Estimated by a model fitted to DFT

| crystal | method | remark | work of separation [J/m²] |
|---|---|---|---|
| Ag(111) on MgWO4(−111) (wolframite structure) | ML-estimated r²SCAN+rVV10 | this method failed a lab check: a work of adhesion's change between two substrates | 0.52 |
| cubic Tl2PtCl6 (111) covered by 1T-PtTe2 (0001) | ML-estimated r²SCAN+rVV10 | this method failed a lab check: work of separation | 0.38 |